These calculated values have been blurred a little, so none is exact.

The predicted upper bound on the migration barrier (within the (1 0 0) plane) for tantalum interstitial migration in θ-Al2O3 (C2/m, no. 12, q=+5) (remark: r2SCAN's barrier changed by +0.77 eV from the smaller supercell to the larger, so it may not be converged in the cell's size; In r2SCAN a form with the displaced host atom further from the guest, or the host further rearranged, lies up to 0.3 eV below the lowest compact form; The r2SCAN search in 240 sites also met a path whose top is at only about 2.1 eV), using approximate r2SCAN, is about 3.14 eV.
We consider diffusion of titanium-site aluminum via titanium vacancies in C54 TiSi2 (Fddd, no. 70), for which the approximate r2SCAN upper bound on the migration barrier (in all three dimensions) is about 3.69 eV.
Here the upper bound on the migration barrier (in all three dimensions) for tantalum interstitial migration in orthorhombic YF3 (Pnma, no. 62, q=+2, unpaired electrons: 1) is given by approximate r2SCAN as about 1.91 eV.
Density functional theory with approximate r2SCAN puts the upper bound on the migration barrier (in all three dimensions) for diffusion of hafnium-site titanium via hafnium vacancies in polar orthorhombic HfO2 (Pca21, no. 29, q=-4) at 4.84 eV.
In approximate r2SCAN, the upper bound on the migration barrier (in all three dimensions) associated with Ni migration by the interstitial mechanism in LiTaO3 (R3c, rhombohedral, charge 0) is about 0.81 eV.
The upper bound on the migration barrier (in all three dimensions) that approximate r2SCAN assigns to antimony interstitial migration in wurtzite GaN (P63mc, no. 186, q=-1) (remark: In r2SCAN a form with the displaced host atom further from the guest, or the host further rearranged, lies up to 0.3 eV below the lowest compact form) is about 2.11 eV.
[approximate r2SCAN] The upper bound on the migration barrier (in all three dimensions) for Mn migration by the interstitial mechanism in ZrO2 (P21/c, monoclinic, charge +2, unpaired electrons: 3) (remark: If the spin changes on the way, to 5 unpaired electrons, the barrier in r2SCAN could be as low as 2.84 eV; If the spin changes on the way, to 5 unpaired electrons, the barrier in HSE06 could be as low as 2.46 eV) is about 3.4 eV.
For the upper bound on the migration barrier (in all three dimensions) for diffusion of gallium-site silicon via gallium vacancies in β-Ga2O3 (C2/m, no. 12, q=-2) (remark: r2SCAN's barrier changed by +0.40 eV from the smaller supercell to the larger, so it may not be converged in the cell's size), the approximate r2SCAN value is about 3.89 eV.
Approximate r2SCAN | titanium interstitial migration in ordered ferroelectric Hf0.5Zr0.5O2 (Pc, no. 7, q=+2, unpaired electrons: 2) (remark: r2SCAN's barrier changed by +0.37 eV from the smaller supercell to the larger, so it may not be converged in the cell's size; If the spin changes on the way, to 0 unpaired electrons, the barrier in r2SCAN could be as low as 2.49 eV; If the spin changes on the way, to 0 unpaired electrons, the barrier in HSE06 could be as low as 2.69 eV) | upper bound on the migration barrier (in all three dimensions) | about 3.1 eV
The upper bound on the migration barrier (within the (0 0 1) plane) that approximate r2SCAN assigns to Ca migration by the interstitial mechanism in Al2O3 (C2/m, θ-phase, charge +2) is 2.70 eV.
Estimated upper bound on the migration barrier (in all three dimensions) for indium interstitial migration in ordered ferroelectric Hf0.5Zr0.5O2 (Pc, no. 7, q=+3) (remark: r2SCAN's barrier changed by +0.40 eV from the smaller supercell to the larger, so it may not be converged in the cell's size) (approximate r2SCAN): about 2.90 eV.
The approximate r2SCAN upper bound on the migration barrier (in all three dimensions) for F migration by the vacancy mechanism in ZrO2 (P42/nmc, tetragonal, on O's site, paired with a vacancy of O, charge +1) (remark: At the highest saddle the closed shell isn't the lowest electronic state) is about 2.3 eV.
This section concerns N migration by the interstitial mechanism in NiSi (Pnma, orthorhombic), whose upper bound on the migration barrier (in all three dimensions) in approximate r2SCAN is about 1.38 eV.
Modelling ruthenium interstitial migration in α-quartz GeO2 (P3121, no. 152, q=+1, unpaired electrons: 3) with approximate r2SCAN, one finds that the upper bound on the migration barrier (in all three dimensions) is 0.47 eV.
